# Learned estimates of DFT results for materials that may not exist (not calculations)

[ML-r2SCAN shifted to the HSE06 gap] Au3 F24 In4 Lu1 (P-421m): index of refraction along c at a wavelength of 589 nm = 1.6
[ML-r2SCAN shifted to the HSE06 gap] F2 O1 Pb2 (F222): index of refraction along c at a wavelength of 589 nm = 2.1
[ML-r2SCAN+U shifted to the HSE06 gap] Ba4 La1 O24 Sc4 Yb3 Zr4 (C2/c): index of refraction along c at a wavelength of 589 nm = 1.9
[ML-r2SCAN+U shifted to the HSE06 gap] Mn1 O6 Sn1 Y2 (R-3): index of refraction along c at a wavelength of 589 nm = 2.0
[ML-r2SCAN shifted to the HSE06 gap] silver arsenate (Ag3AsO4) (Pmn21): index of refraction along c at a wavelength of 589 nm = 2.2
[ML-r2SCAN shifted to the HSE06 gap] Ca1 O8 Re2 Sr1 (Pna21): index of refraction along c at a wavelength of 589 nm = 2.0
[ML-r2SCAN shifted to the HSE06 gap + spin-orbit coupling] Bi1 Lu1 O3 (R-3c): index of refraction along c at a wavelength of 589 nm = 2.4
[ML-r2SCAN+U shifted to the HSE06 gap] Ba1 Cs2 Mn1 O8 P2 (P-3m1): index of refraction along c at a wavelength of 589 nm = 1.7
[ML-r2SCAN+U shifted to the HSE06 gap] Cu1 Mg1 O4 Pb1 (Imma): index of refraction along c at a wavelength of 589 nm = 2.2
[ML-r2SCAN shifted to the HSE06 gap + spin-orbit coupling] Ca1 I12 Li3 Na1 Sr3 (P2): index of refraction along c at a wavelength of 589 nm = 1.9
[ML-r2SCAN+rVV10 shifted to the HSE06 gap] Li3Sc3ZrS8 (R-3m): index of refraction along c at a wavelength of 589 nm = 2.5
[ML-r2SCAN+rVV10 shifted to the HSE06 gap] Cl4 I6 In2 Mg3 Sr1 (P-1): index of refraction along c at a wavelength of 589 nm = 2.0
[ML-r2SCAN+rVV10 shifted to the HSE06 gap] K2PtCl4 (P4/mmm): index of refraction along c at a wavelength of 589 nm = 1.7
[ML-r2SCAN+rVV10 shifted to the HSE06 gap] Cl1 F1 O1 Sr2 (P3m1): index of refraction along c at a wavelength of 589 nm = 1.7
[ML-r2SCAN shifted to the HSE06 gap] Mn4Si7 (P-4c2): index of refraction along c at a wavelength of 589 nm = 5.3
[ML-r2SCAN+rVV10 shifted to the HSE06 gap] As1 H5 N5 O1 (Fdd2): index of refraction along c at a wavelength of 589 nm = 1.8
[ML-r2SCAN+rVV10 shifted to the HSE06 gap] C10H18AuClCuN4Se4 (C2221): index of refraction along c at a wavelength of 589 nm = 2.0
[ML-r2SCAN+rVV10 shifted to the HSE06 gap] B3 K5 O13 Sr6 (C2): index of refraction along c at a wavelength of 589 nm = 1.7
[ML-r2SCAN+rVV10 shifted to the HSE06 gap] Ra1 S2 Sr1 (R-3m): index of refraction along c at a wavelength of 589 nm = 2.2
[ML-r2SCAN shifted to the HSE06 gap] NaHfON (P4/mmm): index of refraction along c at a wavelength of 589 nm = 2.2
[ML-r2SCAN+U+rVV10 shifted to the HSE06 gap] Rb2VI5 (Fmm2): index of refraction along c at a wavelength of 589 nm = 2.1
[ML-r2SCAN shifted to the HSE06 gap] TlNaNpTe3 (Cmcm): index of refraction along c at a wavelength of 589 nm = 3.2
[ML-r2SCAN shifted to the HSE06 gap] Mg2 Se6 Tl3 U1 (C2/m): index of refraction along c at a wavelength of 589 nm = 3.3
[ML-r2SCAN shifted to the HSE06 gap] F5 Fe2 (P-1): index of refraction along c at a wavelength of 589 nm = 1.6
[ML-r2SCAN+rVV10 shifted to the HSE06 gap] Sr2BiLaTe5 (Cmc21): index of refraction along c at a wavelength of 589 nm = 4.0
[ML-r2SCAN+rVV10 shifted to the HSE06 gap] Ag1 Cl6 Rb2 Rh1 (P-3m1): index of refraction along c at a wavelength of 589 nm = 1.9
[ML-r2SCAN shifted to the HSE06 gap] Rb2Ga3HgF16 (P21/c): index of refraction along c at a wavelength of 589 nm = 1.7
[ML-r2SCAN+rVV10 shifted to the HSE06 gap] F7 In3 Te1 (P3m1): index of refraction along c at a wavelength of 589 nm = 1.8
[ML-r2SCAN+U shifted to the HSE06 gap] Cu1 F6 Pu1 (P-3m1): index of refraction along c at a wavelength of 589 nm = 1.6
[ML-r2SCAN+rVV10 shifted to the HSE06 gap] Al1 Ba1 In2 Ni1 Rh1 Se6 (Imm2): index of refraction along c at a wavelength of 589 nm = 3.4
[ML-r2SCAN shifted to the HSE06 gap] Cs2CdP4O12 (I-4): index of refraction along c at a wavelength of 589 nm = 1.6
[ML-r2SCAN shifted to the HSE06 gap] K2 O4 Os1 Sr1 (I-4m2): index of refraction along c at a wavelength of 589 nm = 1.9